According to ML-r2SCAN+rVV10, 88Sc2O3-12Ta2O5 glass (mol%) (remark: a learned potential made the glass) has a dens. of 4.60 g/cc. According to ML-r²SCAN, intermetallic PtHg3 [No. 65] has a Drude plasma energy ħΩ_p of 5.88 eV.